Estimates from a network trained on simulations (not calculations)

Al7Ba2FeNi in No. 165 was studied in ML-r²SCAN, where its ε″ (interband, 0.75 eV) equals 29.2. Within ML-r²SCAN, Ho4Ir12Rh in No. 123 is found to have an ε″ (interband, 0.75 eV) of 73. Nb4Al2CN in P-3m1 was studied in ML-r²SCAN, where its ε″ (interband, 0.75 eV) equals 29.5. Bi2MoTe2Y in No. 1 was studied in ML-r²SCAN+rVV10, where its ε″ (interband, 0.75 eV) equals 12.6. Sc6TaW28 in No. 38 was studied in ML-r²SCAN, where its ε″ (interband, 0.75 eV) equals 60. Within ML-r²SCAN, Nb4Cu4Si3Bi12Rh in F-43m is found to have an ε″ (interband, 0.75 eV) of 35.4. Al3AsBa2 in No. 166 was studied in ML-r²SCAN, where its ε″ (interband, 0.75 eV) equals 34.5. C2CoTh in No. 38 was studied in ML-r²SCAN, where its ε″ (interband, 0.75 eV) equals 13.1. Within ML-r²SCAN, GaGe2Sc in No. 123 is found to have an ε″ (interband, 0.75 eV) of 71. Within ML-r²SCAN, Nb3Ta2W3 in No. 71 is found to have an ε″ (interband, 0.75 eV) of 37.4. Within ML-r²SCAN, N4SbZn3 in No. 139 is found to have an ε″ (interband, 0.75 eV) of 6.6. Within ML-r²SCAN, Pu5Mn2Co2S14 in Pm is found to have an ε″ (interband, 0.75 eV) of 9.4.